# Predictions of a model fitted to DFT for real and hypothetical materials (not first-principles results)

We ran ML-r²SCAN on a Re3Cd gate electrode on Al2O3 (remark: a learned potential made the glass) and found that its unrelaxed W_sep is 0.86 J/m^2.
We ran ML-GGA-PBEsol on Mg9Zr4In6Os3Pt in P3m1 and found that its shear modulus G is 40.6 GPa.
When Sc4CoFe2In in R-3m is calculated with ML-r²SCAN, the E_form is -0.17 eV atom⁻¹.
When Mn4Al3 in P4/nmm is calculated with ML-r2SCAN, quasi-harmonic to first order, the direction-averaged linear expansion coefficient αL(300 K) computed with the r2SCAN functional is 14.8 10⁻⁶/K.
When Cd2OS in Cmc21 is calculated with ML-r²SCAN, the total (electronic + ionic) dielectric constant is 13.0.
We ran ML-r2SCAN with HSE06 band edges on a vacant oxygen site in CuScO2 in Pna21 (in the growth limit that most favours this defect) (remark: further charges may be stable) and found that its energy of defect formation with the Fermi level at the gap centre is 3.19 eV.
We ran ML-r²SCAN on SrTi8NbGa26BO5 in I4mm and found that its shear modulus G is 79 GPa.
When a film of Ni2In3 on O-terminated diamond(110) is calculated with ML-r2SCAN with HSE06 band edges (remark: this method failed a lab check), the φBn is 3.72 eV.
We ran ML-HSE on an aluminum atom occupying a germanium lattice site in Ag4HgGe2S7 in Cc (remark: further charges may be stable) and found that its ε(0/+) − Ev is 0.04 eV.
When the (100) ZrP2Se7 surface in Fddd (from the bulk band edges) is calculated with ML-r2SCAN+rVV10, the ionization potential is 5.86 eV.
When rhombohedral MnTiO3(10-14) with a CsCl-type NdCd(110) overlayer is calculated with ML-r2SCAN+rVV10 (remark: this method failed a lab check), the work of separation W_sep is 1.74 J/m^2.
When a copper atom occupying a silicon lattice site in KBaYSi2O7 in P21/c is calculated with ML-DD-RSH-CAM (remark: further charges may be stable), the acceptor ionization energy (−/0) is 3.42 eV.